Machine-learning estimates, not calculations

formula & functional & remark & result \\
\hline
Fm$\bar{3}$m Co(111)/R$\bar{3}$ ZnPdF$_{6}$(12$\bar{3}$2) stack & ML-predicted r²SCAN+rVV10 & this method failed a lab check: work of separation & ideal work of separation (W$_{sep}$) 2.2 J m⁻² \\
Pm$\bar{3}$m YPt$_{3}$(111)/Pnnm RuP$_{2}$(001) stack & ML-predicted r²SCAN+rVV10 & this method failed a lab check: work of separation & ideal work of separation (W$_{sep}$) 3.34 J m⁻² \\
Au(001) in contact with GeO$_{2}$(0001) (quartz type) & ML-predicted r²SCAN+rVV10 & this method failed a lab check: a work of adhesion's change between two substrates & separation work 0.43 J m⁻² \\
Im$\bar{3}$m Na(110)/Cmcm YGe(111) stack & ML-predicted r²SCAN+rVV10 & - & ideal work of separation (W$_{sep}$) 0.81 J m⁻² \\